Estimates, from a fitted model

# ML-estimated work function [eV]
AgBi0.9Sb0.1Te2 is 5.04
Sr₁.₉Ba₀.₁YCoCu₂O₇ is 4.53
La0.41Ti0.59B6 is 3.66
Y₂NiO₄ is 3.88
YS₃ is 5.09
CoB4 is 5.17
Tb0.15Pr0.85 is 3.01
Ce₀.₁₆Sr₀.₈₄B₆ is 2.71
AsGe5 is 4.73
ScNi0.728Co0.182 is 3.44
CoSe₀.₁₇S₁.₈₃ is 5.05
MnTaS₁.₅Se₁.₅ is 4.62
ZrS₀.₉₁Se₁.₀₉ is 5.29
AlBiH₉C₃Br₃ is 4.83
Lu₉Ru₃O₂₂ is 5.26
DyZrSb2 is 4.13
Tb₂O is 3.04
Lu₀.₉₆Ce₀.₀₄ is 3.26
cubic CeN₆ [No. 221] is 4.02
Ba₆Hf₄FeS₁₅ is 3.88
La₀.₁₁Ca₀.₈₉B₆ is 2.82
Br12Cs2Dy2HgRb2 is 4.44
BaSn₀.₈₅Si₀.₁₅S₂ is 4.10
LuTb3C3 [P63/mmc] is 2.71
NaHf is 2.79
Cd₃S₂Cl₂ is 5.10
TiGe₁.₅₅Al₀.₄₅ is 4.42
Gd0.2Y0.8 is 3.18
PAu₆ is 5.01